Properties predicted by machine learning for known or invented materials (not calculations)

Ga(010)/CaF$_2$(111) interface by ML-r²SCAN+rVV10 (remark: this method failed a lab check) -> work of separation 0.3 J/m^2
Sr(001)/ZrC(110) interface by ML-r²SCAN+rVV10 (remark: this method failed a lab check) -> work of separation 2.2 J/m^2
RuAl(110)/ZnF$_2$(110) interface by ML-r²SCAN+rVV10 (remark: this method failed a lab check) -> work of separation 0.8 J/m^2
Cr(110) on Ga-ended Ti2GaC(0001) (211 MAX structure) by ML-r²SCAN+rVV10 (remark: this method failed a lab check) -> work of separation 3.6 J/m^2
Tl(0001)/Nb$_2$O$_5$(111) interface by ML-r²SCAN+rVV10 (remark: this method failed a lab check) -> work of separation 0.5 J/m^2
Co(0001)/Ti-ended Ti$_2$AlN(0001) interface by ML-r²SCAN+rVV10 (remark: this method failed a lab check) -> work of separation 5.3 J/m^2
Sb(0001)/TiAl-ended Ti$_3$AlN(001) interface by ML-r²SCAN+rVV10 (remark: this method failed a lab check) -> work of separation 1.4 J/m^2
Sn(100) on V-ended V2AlC(0001) (211 MAX structure) by ML-r²SCAN+rVV10 (remark: this method failed a lab check) -> work of separation 3.4 J/m^2